# Output of a DFT surrogate for possibly hypothetical materials (not first-principles results)

Pt3AuBi8 (R-3) by ML-r2SCAN+rVV10 → estimated bandgap 0.00 eV
monolayer SnSe on Os(10-10) by ML-r2SCAN+rVV10 with HSE06 band edges (remark: this method failed a lab check) → φ_Bn 0.55 eV
strontium hexafluorozirconate (Fm-3m) by ML-r2SCAN+U → effective mass of holes 9.2 mₑ
Na2NiPuO6(010) (P21/c), from the bulk band edges by ML-HSE06 → valence band maximum below the vacuum level 7.05 eV